Estimates, from a fitted model

Columns: ML-estimated band gap [eV]; ML-estimated bulk modulus [GPa]; ML-estimated tensile modulus [GPa]; ML-estimated room-temperature thermal conductivity [W/(m K)]
Tb₀.₅₄Pr₀.₄₆VO₄ 3.33, 117, 121, 5.7
La₂MnS₄ 2.13, 67, 77, 1.53
CsBiP₂Se₆ 1.62, 19.6, 24.4, 0.55
Li4CdP2 1.74, 39.4, 67, 3.16
Cs4SnI6 3.06, 9.3, 12.9, 0.315
MgAg2SiS4 3.27, 62, 49.0, 0.52
Si₀.₀₅Ge₀.₉₅ 0.77, 75, 117, 15.4
Rb₃B₆ClO₁₀ 6.84, 55, 80, 1.96